Estimates, from a fitted model

For each compound: ML-estimated energy of formation [eV/atom]; ML-estimated highest Γ-point phonon frequency [THz]; ML-estimated bulk modulus B [gigapascals]; ML-estimated total thermal conductivity [W/mK]; ML-estimated volume per atom [Å³]
Zr0.3Ti0.7N0.56, -1.50 17.7 189 26.8 13.09
cupric iodide, -0.23 5.50 17.6 1.48 32.1
Ca2Ti2S6, -1.80 11.7 71 1.00 20.1
NbAgAs2O8, -1.66 30.7 54 1.94 13.85
Ba3Mg2Si2N6, -1.15 26.9 94 2.18 15.53
Gd0.92Sc0.08CoO2.968, -2.62 20.3 189 4.68 10.49
AlF5O2Yb2, -3.99 21.2 117 3.34 11.81
Co9Cu2Sn2Pd4W3, -0.09 8.30 207 19.6 13.20